Pd<sub>3</sub>YO<sub>4</sub>(211) slab (space group Pm-3n, no. 223)
functional: ML-DFT (r2SCAN)
r²SCAN adsorption energy of CO: -1.89 eV

a-Ti<sub>0.7</sub>Y<sub>0.3</sub>O<sub>1.85</sub> on a 1L-MoS<sub>2</sub> substrate
functional: ML-r²SCAN with hybrid band edges
remark: a learned potential made the glass; this method failed a lab check
conduction band offset (CBO, the insulator minus the semiconductor): 1.23 eV